ML-r²SCAN predicts that LaHfMgZn3 [P4/mmm] has a ρ_0λ product of 19 ×10⁻¹⁶ Ω m².
ML-r²SCAN predicts that Sr4AlTe2S [No. 10] has a ρ_0λ product of 60 ×10⁻¹⁶ Ω m².
ML-r²SCAN predicts that Ca3AgFe12 [No. 123] has a ρ_0λ product of 16 ×10⁻¹⁶ Ω m².
ML-r²SCAN predicts that NbCuZn11 [No. 12] has a ρ_0λ product of 18 ×10⁻¹⁶ Ω m².
ML-r²SCAN gives La3PdSn3 [Cmcm] a ρ_0λ product of 43 ×10⁻¹⁶ Ω m².
ML-r²SCAN predicts that MoSn6Pd [No. 123] has a ρ_0λ product of 19 ×10⁻¹⁶ Ω m².
ML-r²SCAN gives La5Ge3P [No. 123] a ρ_0λ product of 180 ×10⁻¹⁶ Ω m².
ML-r²SCAN gives Ca3Tl2O2 [No. 166] a ρ_0λ product of 28 ×10⁻¹⁶ Ω m².
ML-r²SCAN predicts that Ni2PdZn3 [P-3m1] has a ρ_0λ product of 10 ×10⁻¹⁶ Ω m².
ML-r²SCAN+rVV10 gives Eu11Zn6P12 [No. 12] a ρ_0λ product of 188 ×10⁻¹⁶ Ω m².
ML-r²SCAN gives Hf2CrZr3 [No. 166] a ρ_0λ product of 18 ×10⁻¹⁶ Ω m².
ML-r²SCAN predicts that Ca3HfSc4Ni4Ir4 [No. 5] has a ρ_0λ product of 24 ×10⁻¹⁶ Ω m².
ML-r²SCAN+rVV10 gives rocksalt NpSb a ρ_0λ product of 74 ×10⁻¹⁶ Ω m².
ML-r²SCAN gives YNi2P2 [I4/mmm] a ρ_0λ product of 16 ×10⁻¹⁶ Ω m².
ML-r²SCAN predicts that NiFe2Pd6 [No. 12] has a ρ_0λ product of 13 ×10⁻¹⁶ Ω m².
ML-r²SCAN gives TaV4Fe5 [No. 123] a ρ_0λ product of 10 ×10⁻¹⁶ Ω m².
ML-r²SCAN+rVV10 gives BaPdHfSe3 [No. 11] a ρ_0λ product of 374 ×10⁻¹⁶ Ω m².
ML-r²SCAN predicts that Cu2In3Ga [P-4m2] has a ρ_0λ product of 10 ×10⁻¹⁶ Ω m².
ML-r²SCAN gives MoVPtIn [No. 12] a ρ_0λ product of 19 ×10⁻¹⁶ Ω m².
ML-r²SCAN gives YTi2As2 [No. 127] a ρ_0λ product of 32 ×10⁻¹⁶ Ω m².
ML-r²SCAN gives Hf2CuAu [No. 99] a ρ_0λ product of 14 ×10⁻¹⁶ Ω m².
ML-r²SCAN predicts that Rh12Ge3Sn [No. 123] has a ρ_0λ product of 11 ×10⁻¹⁶ Ω m².
ML-r²SCAN gives Sr2AuGa [P21/m] a ρ_0λ product of 24 ×10⁻¹⁶ Ω m².
ML-r²SCAN predicts that CaHf2Ni4Al [No. 166] has a ρ_0λ product of 15 ×10⁻¹⁶ Ω m².
ML-r²SCAN predicts that ScPd4Sn3 [No. 139] has a ρ_0λ product of 16 ×10⁻¹⁶ Ω m².
ML-r²SCAN gives ZrNb7GeAs7 [No. 25] a ρ_0λ product of 30 ×10⁻¹⁶ Ω m².
ML-r²SCAN predicts that Au3PdGa12 [No. 123] has a ρ_0λ product of 10 ×10⁻¹⁶ Ω m².
ML-r²SCAN gives Mg6Ga2P4Au33 [No. 12] a ρ_0λ product of 19 ×10⁻¹⁶ Ω m².
ML-r²SCAN predicts that SMg6Co6 [No. 71] has a ρ_0λ product of 22 ×10⁻¹⁶ Ω m².
ML-r²SCAN gives V3Cu7Ni2Sn12Rh15 [No. 25] a ρ_0λ product of 32 ×10⁻¹⁶ Ω m².
ML-r²SCAN predicts that SrPd6Sc12 [No. 166] has a ρ_0λ product of 36 ×10⁻¹⁶ Ω m².
ML-r²SCAN predicts that La2Al2Zn5In3Ga12 [No. 72] has a ρ_0λ product of 18 ×10⁻¹⁶ Ω m².